{"formula": "Ti₀.₅Co₀.₂₇B₀.₁₆P₀.₀₇ glass", "xc": "ML-r2SCAN meta-GGA", "remark": "a learned potential made the glass; the modulus is about 15% above a fully relaxed glass's", "modulus of elasticity in tension [GPa]": 150}
{"formula": "amorphous Te₀.₃₈Sb₀.₂₈As₀.₂₅Si₀.₀₉", "xc": "ML-r2SCAN+D3", "remark": "a learned potential made the glass", "ΔE_f [eV/atom]": 0.0}
{"formula": "triclinic Co₁₅Hf₁₆O₄₅(TeO₃)", "sg": "P1, triclinic", "xc": "ML-r2SCAN meta-GGA", "shear modulus of elasticity [GPa]": 70}
{"formula": "In0.875Ga0.125P/In0.3125Al0.6875As0.5625Sb0.4375 on InP(001)", "xc": "ML-HSE06 with spin–orbit coupling", "remark": "this method failed a lab check", "barrier height for holes going from In₀.₈₇₅Ga₀.₁₂₅P to In₀.₃₁₂₅Al₀.₆₈₇₅As₀.₅₆₂₅Sb₀.₄₃₇₅ [eV]": -0.6}